Formula  Space group  System  Theory  Remark  Result
Zn3Te2Se  P21  Zn vacancy hopping, ion charge: 1, path: the easiest  ML-HSE06 on a learned potential's paths  -  barrier height for migration 1.1 eV
Hf15PdO32  P-4m2  (112) surface  ML-r²SCAN+rVV10  -  surface energy γ 1.8 J m-2
AgLaOS(001) on Xe(111)  -  -  ML-r²SCAN+rVV10  this method failed a lab check  work of separation per unit area 0.3 J m-2
Ti  P63/mmc  dilute Cr solute  ML-DFT (r2SCAN)  -  heat of solution with respect to the pure elemental solute 0.6 eV